Machine-learning estimates for known or invented materials:

- Hf(0001)/cubic GeTe(111) Schottky contact: ML-r²SCAN+rVV10 with HSE06 band edges (remark: this method failed a lab check) Schottky barrier height for electrons 0.11 eV
- P63/mmc Co(0001) on P-3m1 CaZn2P2(0001): ML-r²SCAN+rVV10 with HSE06 band edges (remark: this method failed a lab check) Schottky barrier height for electrons 0.67 eV
- MoP(10-10)/ZnAl2O4(111) Schottky contact: ML-r²SCAN+rVV10 with HSE06 band edges (remark: this method failed a lab check) Schottky barrier height for electrons 3.01 eV
- NbP(101)/V2MoO8(010) Schottky contact: ML-r²SCAN+rVV10 with HSE06 band edges (remark: this method failed a lab check) Schottky barrier height for electrons -0.14 eV